Surrogate-model predictions for materials that may not exist (not simulated directly).

Compound	Space group	Functional	Static εr
MgNbO6Ta	P-31c	ML-HSE	27
AgCa2O4Y	C2/c	ML-r²SCAN	14
orthorhombic MgN2Sn	-	ML-r²SCAN	9
CuNaTe3Zr	Pnma	ML-r2SCAN+rVV10 and PBEsol+U	30
NO5TaTiV2	P1	ML-r2SCAN+rVV10 and HSE06	20
B12MgSi2	Pnma	ML-r²SCAN	12
Ca(SSiN)2	C2/c	ML-r²SCAN	12
NaO6RuSr3	R-3c	ML-r²SCAN	14